Q: What does ML-HSE06 with spin-orbit coupling where it matters give for rhombohedral KNa₂BiCl₆ (R3) (carriers: both)?
A: The average electron effective mass is 2.3 m_0.

Task: estimate the ML-r2SCAN with HSE06 band edges result for YPt₃ on a ZnO (0001) substrate (remark: this method failed a lab check).
Answer: barrier height ΦBn -0.3 eV

Task: estimate the ML-r2SCAN+rVV10 result for melt-quenched amorphous Sn₇Te₉₃ (remark: a learned potential made the glass).
Answer: ΔE_form 0.1 eV/atom

Q: What does ML-HSE06 + spin-orbit coupling give for the junction between In₀.₇₅Al₀.₂₅As₀.₇₅Sb₀.₂₅ and AlGaSb (68.75% Al), strained to InP (001) (remark: this method failed a lab check)?
A: The conduction band discontinuity ΔEc (positive if higher in the second layer) is 0.7 eV.

Task: estimate the ML-r²SCAN result for trigonal Rb₃DyV₂O₈ (P3̄m1) (remark: 4f levels left out).
Answer: predicted energy gap 3.9 eV

Q: What does ML-r²SCAN give for rhombohedral Er₆Nb₂O₉F₆ (R3̄) (remark: 4f levels left out)?
A: The predicted energy gap is 0.9 eV.

Q: What does ML-r2SCAN+rVV10 give for cubic RuAl (100)/rosiaite-type PbSb₂O₆ (101̄2) (remark: this method failed a lab check)?
A: The interface separation energy is 2.6 J/m^2.

Q: What does ML-r²SCAN give for the neutral La vacancy (V_{La}) in hexagonal La₃PdCu₅ (P6̄m2) (La-rich)?
A: The defect formation energy is 2.6 eV.